Estimates, from a fitted model

# ML-estimated hardness [GPa]; ML-estimated Debye temperature Θ_D [kelvin]
Bi0.72Sb0.28, 0.259 137
Ti0.92Nb0.08N, 21.3 815
tetragonal Mo5Si4 (#92), 13.5 581
Cd2CuGaTe4, 1.53 189
Ba2FeCo0.8Ga0.2Se5.89, 2.29 204
YbPrCuS3, 2.91 277
DyCoGe, 5.9 336
CuAgZnSnS4, 2.62 268